ScIn2O2(AsO4) (Cmc21)
functional: ML-r2SCAN+SOC
spin-splitting energy ΔE (VB): 0.35 meV

K₄CdO₃ (Cc)
functional: ML-r2SCAN+SOC
spin-splitting energy ΔE (VB): 0.41 meV

BaAu₂SiTe₃S (P1)
functional: ML-r2SCAN+SOC
spin-splitting energy ΔE (VB): 49.40 meV

MoF6 (Cm)
functional: ML-r2SCAN+SOC
spin-splitting energy ΔE (VB): 1.94 meV